Surrogate-model predictions

| crystal | functional | remark | W_sep [J m-2] |
|---|---|---|---|
| Fm-3m Pd(110) on Cmc21 HfGeTe4(010) | ML-estimated r2SCAN+rVV10 | this method failed a lab check: work of separation | 1.9 |
| cubic Pd16S7(110)/orthorhombic Ru2Si(010) stack | ML-estimated r2SCAN+rVV10 | - | 3.22 |
| CuPd(110) in contact with zircon-type scandium phosphate (100) | ML-estimated r2SCAN+rVV10 | this method failed a lab check: a work of adhesion's change between two substrates | 0.77 |
| zirconium(0001) in contact with Si-terminated A15-type trivanadium silicide (111) | ML-estimated r2SCAN+rVV10 | this method has passed no lab check, and failed one on pairs that react | 4 |
| cubic iron rhodium (110)/cubic indium phosphide (100) stack | ML-estimated r2SCAN+rVV10 | this method failed a lab check: work of separation | 2.56 |
| F-43m VFeSb(100) on P4/nmm AgLaOS(102) | ML-estimated r2SCAN+rVV10 | - | 1.95 |
| cubic BaNbO3(100)/CsCl-type HoMg(100) stack | ML-estimated r2SCAN+rVV10 | - | 2.8 |
| I4/mmm Ba2ZnN2(001) on F-43m ZnTe(110) | ML-estimated r2SCAN+rVV10 | - | 0.58 |
| tetragonal diplatinum silicide (101)/hexagonal LiPd(10-10) stack | ML-estimated r2SCAN+rVV10 | - | 2.81 |
| palmierite-type barium orthovanadate (01-12)/cubic indium antimonide (110) stack | ML-estimated r2SCAN+rVV10 | - | 0.35 |
| Bi(0001) on B-ended ScB2(0001) (aluminium diboride structure) | ML-estimated r2SCAN+rVV10 | this method has passed no lab check, and failed one on pairs that react | 1.57 |
| Re(0001) on Zr-ended SrZrO3(101) (orthorhombic perovskite structure) | ML-estimated r2SCAN+rVV10 | this method failed a lab check: a work of adhesion's change between two substrates | 1.52 |
| rhombohedral lanthanum aluminate (01-12)/rhombohedral La4Ti3O12(10-14) stack | ML-estimated r2SCAN+rVV10 | - | 2.36 |
| hexagonal tungsten carbide (10-11)/tetragonal Zr3GeO8(101) stack | ML-estimated r2SCAN+rVV10 | this method failed a lab check: work of separation | 2.41 |
| A15 trichromium silicide (111)/tetragonal tin(110) stack | ML-estimated r2SCAN+rVV10 | - | 2.96 |
| hexagonal PtSn(10-11)/orthorhombic V2B3(010) stack | ML-estimated r2SCAN+rVV10 | - | 3.88 |
| monoclinic arsenic trisulfide (010)/antiferroelectric lead zirconate (100) stack | ML-estimated r2SCAN+rVV10 | - | 0.38 |
| hexagonal PtSn(10-10)/rhombohedral RbTmS2(0001) stack | ML-estimated r2SCAN+rVV10 | this method failed a lab check: work of separation | 0.41 |
| cubic iron rhodium (100)/cubic TmAu(110) stack | ML-estimated r2SCAN+rVV10 | - | 3.37 |
| tetragonal HfSiS(001)/orthorhombic Y3Ge5(011) stack | ML-estimated r2SCAN+rVV10 | - | 0.8 |
| R-3m Ba2NF(10-14) on P-62m SrP(10-10) | ML-estimated r2SCAN+rVV10 | - | 1.01 |
| P4/mmm CuAu(101) on P2/c ZnWO4(110) | ML-estimated r2SCAN+rVV10 | this method failed a lab check: work of separation | 0.97 |
| tetragonal TiGa3(101)/tetragonal Cu2HgSiTe4(110) stack | ML-estimated r2SCAN+rVV10 | this method failed a lab check: work of separation | 1.42 |
| hexagonal SrAg5(11-21)/body-centered tetragonal protactinium(101) stack | ML-estimated r2SCAN+rVV10 | - | 2.44 |
| γ-Ni(111)/orthorhombic CsCuO(110) stack | ML-estimated r2SCAN+rVV10 | this method failed a lab check: work of separation | 0.54 |
| Pnma Ni3B(001) on Cmcm ZrGe2(010) | ML-estimated r2SCAN+rVV10 | - | 3.88 |
| orthorhombic Bi2TeO6(010)/tetragonal tin monoxide (001) stack | ML-estimated r2SCAN+rVV10 | - | 1.39 |
| cubic PtSn2(110)/cubic zirconia(111) stack | ML-estimated r2SCAN+rVV10 | this method failed a lab check: work of separation | 0.44 |
| Cu3Au(111) in contact with MoSi-terminated A15-type trimolybdenum silicide (001) | ML-estimated r2SCAN+rVV10 | this method has passed no lab check, and failed one on pairs that react | 3.47 |
| tetragonal hafnium dihydride (101)/CdI2-type palladium ditelluride (0001) stack | ML-estimated r2SCAN+rVV10 | - | 1.43 |
| vacancy-ordered double perovskite cesium zirconium chloride (110)/zinc-blende boron nitride (100) stack | ML-estimated r2SCAN+rVV10 | - | 0.3 |
| Hf(0001) on V-ended V3Si(111) (A15 structure) | ML-estimated r2SCAN+rVV10 | this method has passed no lab check, and failed one on pairs that react | 4.14 |